Machine-learning estimates, not calculations

We ran ML-estimated HSE06 on a pair made of a scandium-on-hafnium substitution and a beryllium interstitial defect in ferroelectric orthorhombic hafnium dioxide and found that its E_b (Sc_Hf[1−] + Beᵢ[0] ⇌ (Sc_Hf–Beᵢ)[1−], isolated defects minus complex) is 0.19 eV.
When a pair made of a fluorine interstitial defect and an oxygen interstitial defect in hexagonal boron nitride is calculated with ML-estimated HSE06, the E_b (E_F at the CBM, isolated defects minus complex) is -0.71 eV.
When a pair made of an iron interstitial defect and a hydrogen interstitial defect in zinc-blende Si₀.₅Ge₀.₅ (ordered alloy) is calculated with ML-HSE06, the E_b (Feᵢ[0] + Hᵢ[1−] ⇌ (Feᵢ–Hᵢ)[1−], isolated defects minus complex) is 0.42 eV.
When B on Si's site next to interstitial N in 3C-SiC (space group F-43m) is calculated with ML-HSE06, the E_b (B_Si[1−] + Nᵢ[1+] ⇌ (B_Si–Nᵢ)[0], isolated defects minus complex) is 2.3 eV.